Machine-learning estimates, not calculations

| formula | space group | system | functional | remark | result |
|---|---|---|---|---|---|
| monoclinic ZrO2 | - | complex of Se at a site normally held by O and Ba at a site normally held by Zr at nearest-neighbour separation | surrogate HSE06 | - | binding energy of the pair in charge state +4 1.83 eV |
| B4 ZnO | - | P_O-Be_i pair | estimated HSE06 | shallow levels aren't counted | energy of the +3/+2 transition above the valence band top 0.17 eV |
| alpha-Al2O3 | R-3c | Nb at a site normally held by Al and substitutional Ta on the Al site side by side | ML-estimated HSE06 | shallow levels aren't counted | transition level for +3/+2 relative to the VBM 3.63 eV |
| LiTaO3 | R3c | Na on interstitial sites with charge +1, rhombohedral | ML-estimated r2SCAN | - | migration barrier 1.77 eV |
| α-quartz GeO2 | - | complex of S at an O site and the O vacancy | ML-estimated HSE06 | shallow levels aren't counted | ε(+2/0) − E_V 2.66 eV |
| rutile SnO2 | - | Ti_i carrying total charge +2 | ML-estimated HSE06 | - | migration energy 1.5 eV |
| monoclinic HfO2 | - | In_Hf-P_O complex | ML-estimated HSE06 | shallow levels aren't counted | location of ε(+6/+4) above the valence band edge 1.26 eV |
| low quartz (SiO2) | - | As at an O site next to F on the O site | surrogate HSE06 | - | binding energy in the neutral charge state 4.18 eV |